Q: What does ML-r2SCAN+rVV10 give for glassy Hf0.68Ba0.16Ti0.09Sr0.07O1.77 (remark: a learned potential made the glass)?
A: The Young's modulus is 105 GPa.

Task: estimate the ML-r2SCAN+rVV10 result for glassy SiBaOxNy (Si:Ba = 85:15, O:N = 50:50) (remark: a learned potential made the glass).
Answer: Young's modulus 114 GPa

Q: What does ML-r2SCAN+rVV10 give for glassy Mn0.55B0.21N0.24 (ρ = 3.254 g/cm³) (remark: a learned potential made the glass)?
A: The Young's modulus is 383 GPa.

Task: estimate the ML-r2SCAN+rVV10 result for glassy Ge0.04Sb0.47Te0.49 (remark: a learned potential made the glass).
Answer: Young's modulus 22.3 GPa

Task: estimate the ML-r2SCAN+rVV10 result for glassy Hf0.23Te0.47S0.3 (remark: a learned potential made the glass).
Answer: Young's modulus 29.3 GPa

Task: estimate the ML-r2SCAN+rVV10 result for amorphous Cr58In19Ge13Sn10 oxide (remark: a learned potential made the glass).
Answer: Young's modulus 59 GPa

Q: What does ML-r2SCAN give for glassy Si0.31B0.61P0.08 (remark: a learned potential made the glass; the modulus is about 15% above a fully relaxed glass's)?
A: The Young's modulus is 140 GPa.

Q: What does ML-r2SCAN+rVV10 give for amorphous Nb22Sb21As20S37 (remark: a learned potential made the glass)?
A: The Young's modulus is 42.8 GPa.